Calculated results with some random noise added

| Crystal | Space group | Case | Functional | Remark | Result |
|---|---|---|---|---|---|
| monoclinic ZrO2 | P21/c | Al on Zr's site next to Al on Zr's site | approximate DFT-HSE06 | - | pair binding energy (Al_Zr× + Al_Zr× -> (Al_Zr–Al_Zr)×, positive if bound) 2.13 eV |
| ordered Hf0.5Zr0.5O2 | Pc | pair made of substitutional Mg on the Hf site and a H interstitial defect, an ordered alloy | approximate DFT-HSE06 | the host may rearrange around Mg_Hf(0) | pair binding energy (neutral pair from neutral constituents, positive if bound) 5.2 eV |
| InGaZnO4 | P2/m | Al on Ga's site next to Sn on Ga's site, an ordered alloy | approximate DFT-HSE06 | - | pair binding energy (Al_Ga× + Sn_Ga• -> (Al_Ga–Sn_Ga)•, positive if bound) 0.29 eV |
| diamond cubic Si | Fd-3m | Ge on Si's site next to Pt on Si's site | approximate DFT-HSE06 | - | pair binding energy (Ge_Si× + Pt_Si′ -> (Ge_Si–Pt_Si)′, positive if bound) 0.01 eV |
| monoclinic HfO2 | P2_1/c | pair made of substitutional Sc on the Hf site and substitutional Sn on the Hf site | approximate DFT-HSE06 | - | pair binding energy (Sc_Hf× + Sn_Hf× -> (Sc_Hf–Sn_Hf)×, positive if bound) -0.09 eV |
| quartz (SiO2) | P3_221 | pair made of substitutional N on the O site and a H interstitial defect | approximate DFT-HSE06 | - | pair binding energy (neutral pair from neutral constituents, positive if bound) 6.22 eV |
| β-Ga2O3 | C2/m | pair made of substitutional Al on the Ga site and a vacancy on the Ga sublattice | approximate DFT-HSE06 | the host may rearrange around Al_Ga–v_Ga(-2); Al_Ga–v_Ga can rearrange into a lower defect; the host may rearrange around v_Ga(-2); v_Ga can rearrange into a lower defect | pair binding energy (Al_Ga× + V_Ga′′ -> (Al_Ga–V_Ga)′′, positive if bound) 0.25 eV |